Estimates, from a fitted model

For each compound: ML-estimated volume per atom [Å³]; ML-estimated melting temperature [K]
YbMgW2O8 11.70, 1872
ZrSn0.97Ge0.03O 17.24, 1749
Si2Sn5Rh6 16.83, 1561
LiAgC2N2 16.72, 501
N2Te 18.88, 560